These calculated values have been blurred a little, so none is exact

When substitutional Al on the Zn site next to one F atom in an interstitial position in InGaZnO4 (P2/m) (an ordered alloy) is calculated with approximate HSE06 (remark: the host may rearrange around Al_Zn–F_i(+1)), the +1/0 transition level relative to the CBM (downward) is 2.39 eV.
We ran approximate HSE06 on S substituting for O in the first coordination shell of F at a site normally held by O in monoclinic HfO2 (remark: F_O–S_O(+7) is lower with its parts further apart; F_O–S_O(+7) may not be converged; the host may rearrange around S_O(+6); S_O(+6) may not be converged; a level of F_O–S_O may be missing) and found that its energy lowering upon pairing, F_O(+1) + S_O(+6) → F_O–S_O(+7) is -1.08 eV.